Estimated by a model fitted to DFT

LaAlO3 (R-3c), Sn migration by the interstitial mechanism, rhombohedral, charge 0 | surrogate r2SCAN | migration barrier: 0.95 eV
beta-Ga2O3 (C2/m), B replacing Ga neighboring Mo replacing Ga (B_Ga–Mo_Ga) | surrogate HSE06 | binding energy (positive = bound) for B_Ga (q = 0) + Mo_Ga (q = +1) ⇌ (B_Ga–Mo_Ga) (q = +1): 0.22 eV
SiC (F-43m), V_Si-mediated O_Si diffusion, 3C, singly positive | ML-estimated r2SCAN | migration barrier: 7.06 eV
ordered Hf0.5Zr0.5O2 (Pc), Al replacing Hf neighboring an O vacancy (Al_Hf–V_O), an ordered alloy | ML-predicted HSE06 | binding energy (positive = bound) for Al_Hf (q = -1) + V_O (q = -2) ⇌ (Al_Hf–V_O) (q = -3): -0.21 eV
ceria (CeO2) (Fm-3m), I replacing O neighboring K replacing Ce (I_O–K_Ce) | ML-estimated HSE06 | binding energy (positive = bound) for I_O (q = +3) + K_Ce (q = -1) ⇌ (I_O–K_Ce) (q = +2): 2.2 eV
monoclinic ZrO2 (P2_1/c), F replacing O neighboring a Co interstitial (F_O–Co_i) | surrogate HSE06 (remark: shallow levels aren't counted) | (2+/1+) defect level above the top of the valence band: 3.75 eV
Si, Fe interstitial neighboring interstitial Si (Fe_i–Si_i) | estimated HSE06 | binding energy (positive = bound) for Fe_i (q = 0) + Si_i (q = -1) ⇌ (Fe_i–Si_i) (q = -1): 1.55 eV
hexagonal La2O3, La vacancy neighboring a Be interstitial (V_La–Be_i) | surrogate HSE06 (remark: shallow levels aren't counted) | (2+/1+) defect level above the top of the valence band: 0.62 eV
GaN, Hf replacing Ga neighboring a Be interstitial (Hf_Ga–Be_i) | surrogate HSE06 | binding energy (positive = bound) for neutral pair from neutral constituents: -0.18 eV
α-quartz SiO2 (P3221), Ca on Si's site next to Zn on Si's site | ML-predicted HSE06 (remark: shallow levels aren't counted) | (0/1−) defect level below the bottom of the conduction band: 5.2 eV
Ge, substitutional F neighboring substitutional Te (F_Ge–Te_Ge) | surrogate HSE06 | binding energy (positive = bound) for F_Ge (q = -1) + Te_Ge (q = +2) ⇌ (F_Ge–Te_Ge) (q = +1): 1.94 eV
GaAs, Hf replacing Ga neighboring Sb replacing Ga (Hf_Ga–Sb_Ga) | ML-estimated HSE06 (remark: shallow levels aren't counted) | (3+/2+) defect level above the top of the valence band: 1.11 eV
α-Al2O3 (R-3c), Se replacing O neighboring W replacing Al (Se_O–W_Al) | estimated HSE06 | binding energy (positive = bound) for neutral pair from neutral constituents: 0.69 eV
wurtzite BeO, Se replacing O neighboring a Be vacancy (Se_O–V_Be) | ML-HSE06 | binding energy (positive = bound) for Se_O (q = 0) + V_Be (q = -1) ⇌ (Se_O–V_Be) (q = -1): 3.25 eV
BN (F-43m), Ru_i diffusion, zinc-blende, triply positive | estimated r2SCAN | migration barrier: 2.66 eV
monoclinic HfO2 (P2_1/c), C replacing Hf neighboring a F interstitial (C_Hf–F_i) | ML-HSE06 (remark: shallow levels aren't counted) | (0/1−) defect level above the top of the valence band: 1.38 eV
InP, Be replacing In neighboring a F interstitial (Be_In–F_i) | estimated HSE06 (remark: shallow levels aren't counted) | (0/1−) defect level above the top of the valence band: 0.9 eV
zircon-type ZrSiO4, B replacing Zr neighboring Na replacing Zr (B_Zr–Na_Zr) | surrogate HSE06 (remark: shallow levels aren't counted) | (1−/2−) defect level above the top of the valence band: 1.36 eV
AlN, C_i diffusion, net charge +4 | ML-estimated r2SCAN | migration barrier: 1.88 eV
TiO2 (P4_2/mnm), Ga_i diffusion, rutile, singly positive | surrogate r2SCAN | migration barrier: 0.91 eV
CuAu-I ordered InGaAs2 (P-4m2), B on Ga's site next to C on As's site, an ordered alloy | ML-estimated HSE06 | binding energy (positive = bound) for EF at the VBM: -0.36 eV
β-Si3N4 (P63/m), Be on Si's site next to In on Si's site | ML-predicted HSE06 | binding energy (positive = bound) for EF at midgap: -1.13 eV
InGaZnO4 (P2/m), Ta replacing Ga neighboring a F interstitial (Ta_Ga–F_i), an ordered alloy | ML-estimated HSE06 | binding energy (positive = bound) for neutral pair from neutral constituents: 3.08 eV
hafnon (HfSiO4), B replacing Hf neighboring antisite Hf on the Si sublattice (B_Hf–Hf_Si) | ML-estimated HSE06 (remark: shallow levels aren't counted) | (0/1−) defect level above the top of the valence band: 1.29 eV